{"formula": "PtRh3Y2Ge4", "sg": "P-4m2", "xc": "ML-DFT (r2SCAN)", "estimated E_gap [eV]": 0.00}
{"formula": "Er3Si5–AlGaN2(0001) interface", "xc": "ML-r2SCAN with HSE06 band edges", "remark": "this method failed a lab check; 4f levels left out", "Ec − EF at the interface [eV]": 1.46}